Properties predicted by machine learning for materials that may not exist (not first-principles results):

ML-r²SCAN run on Hf3Si2 (space group #127) finished: mean linear thermal expansion at 300 K = 7.0 ppm/K
ML-r2SCAN, quasi-harmonic to first order run on Ba2Pd10Pt18Sc9Si16 (space group #35) finished: mean linear thermal expansion at 300 K by r2SCAN = 9.5 10⁻⁶/K
ML-r²SCAN run on Ga5Ge3 (space group #193) finished: mean linear thermal expansion at 300 K = 18.1 ppm/K
ML-r2SCAN, quasi-harmonic to first order run on O8Sn3Zr (space group #71) finished: mean linear thermal expansion at 300 K by r2SCAN = 3.4 10⁻⁶/K
ML-r2SCAN, quasi-harmonic to first order run on Al9Be3Co2Ru6Ti6 (space group #35) finished: mean linear thermal expansion at 300 K by r2SCAN = 7.8 10⁻⁶/K
ML-r²SCAN run on Ge3O9Rh2 (space group #15) finished: mean linear thermal expansion at 300 K = 4.6 ppm/K
ML-r²SCAN run on HfTiN2 (space group P4/mmm) finished: mean linear thermal expansion at 300 K = 7.6 ppm/K
ML-r²SCAN run on Co2Pt5 (space group #194) finished: mean linear thermal expansion at 300 K = 10.7 ppm/K
ML-r²SCAN run on Cu7Ru (space group #225) finished: mean linear thermal expansion at 300 K = 13.2 ppm/K
ML-r2SCAN, quasi-harmonic to first order run on CsNb3O8 (space group #1) finished: mean linear thermal expansion at 300 K by r2SCAN = 7.5 10⁻⁶/K
ML-r2SCAN+rVV10, quasi-harmonic to first order run on ordered Cd0.75Zn0.25Te (space group #121) finished: mean linear thermal expansion at 300 K by r2SCAN = 5.9 10⁻⁶/K
ML-r²SCAN run on Pr2Zr2O7 (praseodymium zirconate) (space group #227) finished: mean linear thermal expansion at 300 K = 10.5 ppm/K
ML-r²SCAN run on ScTaO4 (scandium tantalate) (space group #141) finished: mean linear thermal expansion at 300 K = 5.6 ppm/K
ML-r2SCAN, quasi-harmonic to first order run on As4HfNi11Pr (space group #65) finished: mean linear thermal expansion at 300 K by r2SCAN = 12.2 10⁻⁶/K
ML-r²SCAN run on AlBiO3 (space group #62) finished: mean linear thermal expansion at 300 K = 10.2 ppm/K
ML-r2SCAN+rVV10, quasi-harmonic to first order run on BiIrPr (space group #63) finished: mean linear thermal expansion at 300 K by r2SCAN = 11.4 10⁻⁶/K
ML-r²SCAN run on O8SiZr3 (space group #121) finished: mean linear thermal expansion at 300 K = 6.4 ppm/K
ML-r2SCAN, quasi-harmonic to first order run on Ba3IrO6 (space group #87) finished: mean linear thermal expansion at 300 K by r2SCAN = 9.9 10⁻⁶/K
ML-r2SCAN, quasi-harmonic to first order run on Al2Cu3FeNi3Pt3 (space group #166) finished: mean linear thermal expansion at 300 K by r2SCAN = 11.0 10⁻⁶/K
ML-r2SCAN, quasi-harmonic to first order run on MnV3 (space group #223) finished: mean linear thermal expansion at 300 K by r2SCAN = 8.0 10⁻⁶/K
ML-r2SCAN, quasi-harmonic to first order run on C2N2RbTi3 (space group #71) finished: mean linear thermal expansion at 300 K by r2SCAN = 8.5 10⁻⁶/K
ML-r²SCAN run on Pa5Te4 (space group C2/m) finished: mean linear thermal expansion at 300 K = 10.6 ppm/K
ML-r2SCAN, quasi-harmonic to first order run on Hf6NbAl5 (space group Cmmm) finished: mean linear thermal expansion at 300 K by r2SCAN = 7.9 10⁻⁶/K
ML-r²SCAN run on Cu9Ni6V2Zn3 (space group #189) finished: mean linear thermal expansion at 300 K = 13.2 ppm/K
ML-r2SCAN, quasi-harmonic to first order run on YZr3Ta3Ti2GaIr2 (space group P4mm) finished: mean linear thermal expansion at 300 K by r2SCAN = 7.4 10⁻⁶/K
ML-r²SCAN run on Sc3Ni2Ga2N3 (space group I4/mmm) finished: mean linear thermal expansion at 300 K = 9.8 ppm/K
ML-r2SCAN, quasi-harmonic to first order run on PtBi (space group Fm-3m) finished: mean linear thermal expansion at 300 K by r2SCAN = 12.6 10⁻⁶/K
ML-r²SCAN run on Hf3O16Pd3SiZr (space group #2) finished: mean linear thermal expansion at 300 K = 5.1 ppm/K
ML-r2SCAN, quasi-harmonic to first order run on Ca3Zn4 (space group Cmcm) finished: mean linear thermal expansion at 300 K by r2SCAN = 20.3 10⁻⁶/K
ML-r2SCAN, quasi-harmonic to first order run on ZnSi4N3 (space group P63/mmc) finished: mean linear thermal expansion at 300 K by r2SCAN = 5.8 10⁻⁶/K
ML-r2SCAN, quasi-harmonic to first order run on Ho10Li3PdPt6 (space group #115) finished: mean linear thermal expansion at 300 K by r2SCAN = 11.5 10⁻⁶/K
ML-r2SCAN, quasi-harmonic to first order run on AlBa2Mg6 (space group #12) finished: mean linear thermal expansion at 300 K by r2SCAN = 19.5 10⁻⁶/K